Predictions of a model fitted to DFT for possibly hypothetical materials.

When Sr vacancy migration in monoclinic Zn2AgSr8 in Cm (path: the easiest) is calculated with ML-r2SCAN on a learned potential's paths, the migration energy barrier is 0.35 eV.

When a dilute Ga solute in Rh in Fm-3m is calculated with ML-r2SCAN, the solution enthalpy referenced to the pure solute element is -1.23 eV.